Machine-learning estimates, not calculations

Task: estimate the ML-predicted r²SCAN+rVV10 result for the CsS (011) [Immm]/GaN (11-20) [P63mc] interface.
Answer: separation work 0.51 J/m2

Task: estimate the ML-predicted r²SCAN+rVV10 result for the Li2O (111) [Fm-3m]/ZrS2 (0001) [P-3m1] interface.
Answer: separation work 0.38 J/m2

Q: What does ML-predicted r²SCAN+rVV10 give for the Pt (100) [Fm-3m]/VRh3 (110) [Pm-3m] interface?
A: The separation work is 5.6 J/m2.

Q: What does ML-predicted r²SCAN+rVV10 give for P63/mmc Er(10-11) on P63mc GaN(10-10) (remark: this method failed a lab check: work of separation)?
A: The separation work is 3.24 J/m2.

Q: What does ML-predicted r²SCAN+rVV10 give for the NbC (100) [Fm-3m]/RbCl (100) [Fm-3m] interface (remark: this method failed a lab check: work of separation)?
A: The separation work is 0.41 J/m2.

Task: estimate the ML-predicted r²SCAN+rVV10 result for the Pt3Si (110) [C2/m]/MoS2 (0001) [R3m] interface (remark: this method failed a lab check: work of separation).
Answer: separation work 1.3 J/m2

Task: estimate the ML-predicted r²SCAN+rVV10 result for the BaO2 (110) [I4/mmm]/Sr3P2O8 (01-15) [R-3m] interface.
Answer: separation work 0.8 J/m2

Task: estimate the ML-predicted r²SCAN+rVV10 result for I-42m Cu2HgSiTe4(001) on I41/amd ZrSiO4(110).
Answer: separation work 0.35 J/m2

Task: estimate the ML-predicted r²SCAN+rVV10 result for the ZrS (001) [P4/nmm]/Mo5Ge3 (110) [I4/mcm] interface.
Answer: separation work 1.92 J/m2

Task: estimate the ML-predicted r²SCAN+rVV10 result for the Ag (110) [Fm-3m]/ThSe2 (101) [Pnma] interface (remark: this method failed a lab check: work of separation).
Answer: separation work 0.86 J/m2

Task: estimate the ML-predicted r²SCAN+rVV10 result for the Hf2Ge (101) [I4/mcm]/AlTi4N3 (0001) [P63/mmc] interface.
Answer: separation work 3.78 J/m2

Q: What does ML-predicted r²SCAN+rVV10 give for the Ir (100) [Fm-3m]/Ni3Si (111) [Pm-3m] interface?
A: The separation work is 5.02 J/m2.